Machine-learning estimates for materials that may not exist

## amorphous Si22Sb13Se51S14
ML-r2SCAN+rVV10 results
remark: a learned potential made the glass
Young's modulus: 14.0 GPa

## amorphous (Al2O3)0.371(SiO2)0.571(B2O3)0.057
ML-r2SCAN+rVV10 results
remark: a learned potential made the glass
Young's modulus: 92 GPa

## amorphous Sb82Al12W6 oxide
ML-r2SCAN+rVV10 results
remark: a learned potential made the glass
Young's modulus: 79 GPa

## amorphous Si20B35H45 (at.%, ρ = 1.984 g/cm³)
ML-r2SCAN+rVV10 results
remark: a learned potential made the glass
Young's modulus: 106 GPa

## amorphous Si0.67W0.24Al0.09O1.596N0.399
ML-r2SCAN+rVV10 results
remark: a learned potential made the glass
Young's modulus: 84 GPa

## amorphous (HfO2)0.85(CaO)0.15
ML-r2SCAN+rVV10 results
remark: a learned potential made the glass
Young's modulus: 136 GPa

## amorphous B0.63Hf0.37O1.268N0.278
ML-r2SCAN+rVV10 results
remark: a learned potential made the glass
Young's modulus: 93 GPa

## amorphous Al62N23O15 (ρ = 2.502 g/cm³)
ML-r2SCAN+rVV10 results
remark: a learned potential made the glass
Young's modulus: 187 GPa